README: all listed values are machine-learned estimates of what the stated method would give and should not be cited as calculations or measurements. Some random noise has been added.

System: the Na interstitial where Yb meets SiGe(001) (remark: an idealized interface); functional: surrogate r2SCAN meta-GGA; minimum segregation energy (interface minus semiconductor interior, at the most favourable site): -2.0 eV.
Modelling TiN(001) in contact with molybdenum disilicide-structured WSi$_2$(001) across an interface containing F at a dose of 9.7e14 cm^-2 (remark: not checked against measurements) with surrogate r2SCAN meta-GGA, one finds that the work of separation after relaxation is 0.2 J m⁻².
In the case of Ag_Si–Na_i in diamond cubic silicon (Fd-3m, #227), the binding energy of the complex (neutral defects, > 0 is attractive) from surrogate HSE06 hybrid DFT is about 1.63 eV.
Applied to the Sb-Mn pair (Sb(Si)–Mn(i)) in zincblende SiGe (ordered mixed crystal), surrogate HSE06 hybrid DFT gives the binding energy of the complex (> 0 is attractive) for neutral pair from neutral constituents as 0.1 eV.
For one Mg atom in place of a host Ge atom at the interface of Ge(110) with an overlayer of TiN (remark: an idealized interface), the interfacial segregation energy (energy at the preferred interface site, taking the semiconductor interior as zero) at the surrogate r2SCAN meta-GGA level of theory is -2.1 eV.
We report the surrogate HSE06 hybrid DFT Eb for neutral defects (> 0 is attractive) for the Si vacancy paired with a Na interstitial in 3C-SiC (F4̄3m) as 6.4 eV.
When a pair made of an O vacancy defect and vanadium substituting for Sn in rutile SnO$_{2}$ is treated with surrogate HSE06 hybrid DFT, the binding energy E$_{b}$ (isolated defects minus complex) for neutral defects is 0.21 eV.
System: a single Cu interstitial at the interface of a-Ho$_2$Si$_2$O$_7$ on Si(001) (remark: an idealized interface; a learned potential made the glass); functional: surrogate r2SCAN meta-GGA; bulk-to-interface transfer energy (dopant energy at the best interface site minus that in the semiconductor): about -1.3 eV.
For the binding energy E_b for neutral defects (positive means attraction) of a Ni–Na defect pair (NiSi–NaSi) in diamond cubic elemental silicon (No. 227), surrogate HSE06 hybrid DFT yields 1.60 eV.
With exchange and correlation described by surrogate HSE06 hybrid DFT, the binding energy (positive if they attract) (between neutral defects) for a Bi-on-Al substitution complexed with interstitial Nb in rhombohedral perovskite lanthanum aluminium oxide is 1.9 eV.
Method: surrogate r2SCAN meta-GGA; property: relaxed separation energy per unit area; structure: the interface between Ir(001) and rutile-structured IrO$_2$(101) containing H at an areal density of 12.2 nm^-2 (remark: not checked against measurements); value: 1.4 J m⁻².
At the surrogate r2SCAN meta-GGA level, the segregation energy per atom (most stable interface position minus a position inside the semiconductor) for the a-AlLaO$_3$/Ge(001) interface with substitutional Sb on the Ge site (remark: an idealized interface; a learned potential made the glass) is -0.2 eV.
For interstitial Cl next to interstitial Zr in ceria (CeO2) (Fm-3m), the pairing energy (neutral defects, positive means attraction) at the surrogate HSE06 hybrid DFT level of theory is about 3.0 eV.
For the complex formed by a monovacancy and a Cu substitutional (V_{Si}–Cu_{Si}) in diamond cubic silicon, surrogate HSE06 hybrid DFT gives the binding energy (positive if they attract) (between neutral defects) as about 1.5 eV.
For Zr at an interstitial site at the interface between a-Al$_2$Mg$_2$O$_5$ and Si(001) (remark: an idealized interface; a learned potential made the glass), the interfacial segregation energy (energy at the preferred interface site, taking the semiconductor interior as zero) expected from surrogate r2SCAN meta-GGA is -0.1 eV.
The surrogate HSE06 hybrid DFT number for the binding energy (neutral pair from neutral constituents, > 0 is attractive) of Ru on Si's site next to interstitial Cl in diamond cubic Si (Fd-3m) is 0.1 eV.
For Sc(0001) on B-terminated aluminium diboride-structured ZrB$_2$(0001) with 9.9e14 atoms/cm² of B between them (remark: not checked against measurements), we find the surrogate r2SCAN meta-GGA relaxed work of separation (impurity left on the energetically preferred surface) to be about 4.20 J m⁻².
The table lists the surrogate r2SCAN meta-GGA interfacial dopant segregation energy for the HfGe (FeB type)/Si(110) heterointerface hosting interstitial Li (remark: an idealized interface) as -0.73 eV.
